# Estimates from a network trained on simulations for materials that may not exist

| Compound | Space group | Theory | Enthalpy of formation [eV/atom] |
|---|---|---|---|
| La2Zr3Ge4 | #14 | ML-DFT-r2SCAN | -0.92 |
| GeTiO4 | #9 | ML-DFT-HSE06 | -2.39 |
| ZnMoS4 | #82 | ML-DFT-r2SCAN | -0.54 |
| Tb2Co2Si | #71 | ML-DFT-r2SCAN | -0.42 |